Estimated by a model fitted to DFT

LaRu2(110) [Fd-3m] on NdPt2(110) [Fd-3m] by ML-predicted r²SCAN+rVV10 -> work of separation 4 J/m²
I4/mmm Pt2Si(112) on Fd-3m MgAl2O4(110) by ML-predicted r²SCAN+rVV10 (remark: this method failed a lab check: work of separation) -> work of separation 1.2 J/m²
palladium monogermanide (111) [Pnma] on niobium phosphide (001) [I41md] by ML-predicted r²SCAN+rVV10 -> work of separation 3.5 J/m²
BaNb7O9(001) [P4/mmm] on vanadium aluminum carbide (10-10) [P63/mmc] by ML-predicted r²SCAN+rVV10 -> work of separation 1.2 J/m²